According to an ML model of an optimally tuned hybrid with spin-orbit coupling, Ba₂LiTe₆AuS₂ (space group P4/mmm) has an estimated band-gap energy of 0.59 eV.
At the ML-HSE06 level, Hg₅Se₄Br₂ (space group Ibam) shows an estimated band-gap energy of 1.68 eV.
At the ML-GW (G0W0 from r²SCAN) level, MgSi₂B₁₂ (space group Pnma) shows an estimated band-gap energy of 2.63 eV.
At the ML-HSE06 level, TlNiInI₆ (space group C2) shows an estimated band-gap energy of 2.31 eV.
According to ML-HSE06, BaCa(SeO₃)₂ (space group Pnma) has an estimated band-gap energy of 5.55 eV.
According to ML-HSE06, SrLaThB3N6 (space group P-1) has an estimated band-gap energy of 3.40 eV.
At the ML-HSEsol level, NaBa₂SiO₄F (space group I4/mcm) shows an estimated band-gap energy of 6.20 eV.
According to ML-HSE06, CaMgCo₂Cu₂ (space group Imm2) has an estimated band-gap energy of 0.00 eV.
At the ML-HSE06 level, Ca₄TeSeI₂ (space group P2/m) shows an estimated band-gap energy of 0.00 eV.
At the ML-HSE06 level, K₂AgPu₃O₁₂ (space group R3̄m) shows an estimated band-gap energy of 2.14 eV.
According to ML-HSE06, KMgPO4·6H2O (space group P21) has an estimated band-gap energy of 6.74 eV.
At the ML-HSE06 level, Rb7Cl9 (space group Pa-3) shows an estimated band-gap energy of 5.28 eV.
At the ML-HSE06 level, Ir₂Zn (space group C2/m) shows an estimated band-gap energy of 0.00 eV.
At the ML-HSE06 level, Tl₂Au₄S₃ (space group Pmmn) shows an estimated band-gap energy of 1.52 eV.
At the ML-HSEsol level, SrTiNbV₅O₁₈ (space group C2/c) shows an estimated band-gap energy of 3.66 eV.
According to ML-HSE06, Ni₄P₃ (space group P4/mmm) has an estimated band-gap energy of 0.00 eV.
According to ML-HSE06, Al₂FeTe₂Se₂ (space group F4̄3m) has an estimated band-gap energy of 2.23 eV.
According to ML-HSE06, BaSn₂N₂ (space group R3̄m) has an estimated band-gap energy of 1.19 eV.
At the ML-HSE06 level, TlThSe₂Br (space group P2₁/m) shows an estimated band-gap energy of 2.89 eV.
According to ML-HSE06, Li₆CdGe₃Te₂Se₄S₄ (space group Pc) has an estimated band-gap energy of 2.78 eV.
At the ML-HSE06 level, ThCr₃Ca₈ (space group Pm3̄m) shows an estimated band-gap energy of 0.00 eV.
At the ML-HSE06 with spin-orbit coupling level, Cd3AlAsTe3 (space group P3m1) shows an estimated band-gap energy of 1.08 eV.
At the ML-G0W0 with spin-orbit coupling level, NaLaCdO₃ (space group Cmcm) shows an estimated band-gap energy of 3.65 eV.
At the ML-G0W0 with spin-orbit coupling level, BeAl3Cd2P3Se3 (space group Cc) shows an estimated band-gap energy of 3.12 eV.
According to ML-HSE06, Ti₈Al₄C₃O (space group P3̄m1) has an estimated band-gap energy of 0.00 eV.
According to ML-HSE06, Cs₄BiP₄Au₅ (space group P3) has an estimated band-gap energy of 1.46 eV.
According to ML-HSE06, Hg(O₂)I₂ (space group C2/m) has an estimated band-gap energy of 2.30 eV.
At the ML-HSE06 level, C₇H₅N₃O (space group P2₁/c) shows an estimated band-gap energy of 3.54 eV.
At the ML-HSE06 level, AcHf₁₅O₃₂ (space group P1) shows an estimated band-gap energy of 1.79 eV.
At the ML-HSE06 level, CsVP₂S₇ (space group C2) shows an estimated band-gap energy of 2.48 eV.
According to ML-HSE06, Hg₁₀H₁₄ClMnN₅O₅ (space group P1̄) has an estimated band-gap energy of 1.09 eV.
According to ML-HSE06, LiYSnO₄ (space group Pmna) has an estimated band-gap energy of 4.82 eV.